Machine-learning estimates.

Crystal, Space group, Theory, Estimated band gap [eV]
Cr₂MnGa, Imm2, ML-r2SCAN, 0.00
AsTeCl, P6₃mc, ML-r²SCAN+rVV10, 1.36